Calculated results with some random noise added

Task: estimate the approximate HSE06 result for the 1NN complex of Al substituting for Hf with a vacant O site in monoclinic HfO2.
Answer: charge-conserving binding energy for Al_Hf(-1) + v_O(+1) → Al_Hf–v_O(0) 0.87 eV